Estimates, from a fitted model

Columns: ML-estimated melting point [K]; ML-estimated total thermal conductivity [W/(cm K)]; ML-estimated volume per atom [Å³]; ML-estimated Debye temperature Θ_D [K]; ML-estimated modulus of compression [GPa]
Cr0.95Co0.05Sb2, 1129 0.037 22 285 81
InCl3, 681 0.017 27 166 13.4
PF3, 184 0.017 17.5 160 5.1
Dy26Ru8Al9, 1249 0.011 24 222 74
AlSiH9C4, 422 0.033 10.7 348 13.7
Ta2CoSn, 1768 0.18 16.9 275 189
Pr4PdO7, 2201 0.030 14.8 378 131
PdGe2, 900 0.25 17.0 257 118
Ta3In4Pb, 1456 0.11 21 230 112
LuC3N3Cl6, 472 0.016 23 170 11.5
BaSe2O5, 912 0.014 16.7 229 30.8
CrRu, 1963 0.26 13.1 431 233
FeF (Cmcm), 1296 0.072 11.9 369 94
CMo (P-6m2), 2888 1.4 10.2 784 357
Pr0.2Eu0.8In4, 881 0.12 27 167 45.5
HgBaGeS4, 1202 0.0074 26 200 33.8
InPt, 1519 0.44 19.3 234 138
Ca2ZnB2O6, 1464 0.026 11.1 485 98
Hg3Al2O6, 1220 0.036 13.1 265 104
Er2Sb (Pnma), 2186 0.071 27 226 70
VH5, 414 0.066 7.5 457 24.3
Na5Zr2NCl10, 820 0.008 24 239 21.8
Cs9K4La5I18Cl10, 943 0.0049 45 116 12.3
CuI2, 649 0.015 32 134 17.6